Surrogate-model predictions

formula	space group	system	method	remark	result
zinc-blende GaAs	-	complex of Mn at a Ga site and a Mn atom at an interstitial site	ML-HSE06	-	binding energy of the neutral pair 1.47 eV
SrTiO3	I4/mcm	In migration by the interstitial mechanism, tetragonal, charge +1	ML-predicted r2SCAN	-	energy barrier for diffusion (excluding formation) 0.97 eV
diamond cubic Si	-	extra, interstitial Mn atom next to a Si interstitial	ML-estimated HSE06	-	reaction energy gain for Mn_i(+1) + Si_i(0) → Mn_i–Si_i(+1) 2.3 eV
zircon-type ZrSiO4	-	K interstitial adjacent to an interstitial Cr atom	ML-predicted HSE06	-	binding energy of the pair in charge state +1 0.38 eV
4H-SiC	P63mc	Cu on C's site next to interstitial O	surrogate HSE06	shallow levels aren't counted	location of ε(+1/0) above the valence band edge 0.88 eV
o-HfO2	Pca21	Lu at a site normally held by Hf immediately neighbouring the O interstitial	ML-predicted HSE06	-	binding energy (positive if they attract) (Lu_Hf(0) + O_i(+2) → Lu_Hf–O_i(+2)) 0.67 eV
β-Ga2O3	-	Sc_Ga-Ti_Ga complex	estimated HSE06	shallow levels aren't counted	(+1/0) level measured from the valence band maximum 3.58 eV
α-quartz SiO2	-	Br on the O sublattice and the B-on-Si substitution on neighbouring sites	ML-HSE06	-	complex binding energy, B_Si(-1) + Br_O(+1) → B_Si–Br_O(0) 2.66 eV